Machine-learning estimates, not calculations

The Si_Hf-Hf_i complex in monoclinic HfO2 was studied in ML-predicted HSE06, where its binding energy of the complex formed via Si_Hf(-1) + Hf_i(+1) → Si_Hf–Hf_i(0) equals 2.86 eV.
Within surrogate HSE06, Sb substituting for Si and P occupying one C site on neighbouring sites in 4H-SiC is found to have a neutral-state association energy of 0.18 eV.